Approximate values from a learned model for real and hypothetical materials.

At the ML-DFT (r2SCAN) level, the (010) surface of LaPtAu2 in #15 shows a r2SCAN-calculated oxygen adsorption energy ΔE_O of -0.60 eV. At the ML-DD-RSH-CAM level, the Bi_S defect in ZnIn2Se2S2 in #1 (remark: further charges may be stable) shows an acceptor ionization energy (0/-) of 1.94 eV. At the ML-DFT (r2SCAN) level, a crystalline V3Zr gate on a-HfSiO4 (remark: a learned potential made the glass) shows a work of separation with slabs frozen at the interface geometry of 3.01 J/m². At the ML-r2SCAN+U+rVV10 level, Ni5(TeO3)4Br2 in #15 shows a conduction-band effective mass of 8.4 m_0.